Predictions of a model fitted to DFT for possibly hypothetical materials (not first-principles results).

We ran ML-r²SCAN on Cr2CuTeSe3 (R-3m, #166) and found that its logarithmic volume derivative of the magnetic moment is 0.58. When InAg2Ge (Pmm2, #25) is calculated with ML-r²SCAN, the ρλ product along the best axis is 9.8 ×10⁻¹⁶ Ω m².